| compound | space group | case | method | remark | result |
|---|---|---|---|---|---|
| Sc4CoRh5Au3 | P3m1 | - | ML-r²SCAN | - | position of the reflectivity dip 460 nm |
| scheelite-type samarium(III) arsenate | - | Al_i | ML-r²SCAN, against HSE06's band edges | 4f levels left out | distance of the deepest charge transition level from the closer band edge 2.49 eV |